Estimated by a model fitted to DFT

We ran ML-predicted r2SCAN+rVV10 on Pm-3m NbIr3(100) on P6/mmm TaB2(10-12) and found that its work per unit area to separate the interface into two free surfaces is 5.2 J/m2.

We ran ML-predicted r2SCAN+rVV10 on Zr (0001)/SrSnO3 (001) (remark: this method failed a lab check: a work of adhesion's change between two substrates) and found that its reversible work per unit area to separate the interface into two free surfaces is 4.6 J/m2.

When the hexagonal MoS2 (0001)/tetragonal CuInS2 (101) interface is calculated with ML-predicted r2SCAN+rVV10, the work per unit area to separate the interface into two free surfaces is 0.3 J/m2.

We ran ML-predicted r2SCAN+rVV10 on P63/mmc Ti3AlC2(0001) on Fd-3m Pd13Te3(111) and found that its work per unit area to separate the interface into two free surfaces is 4.7 J/m2.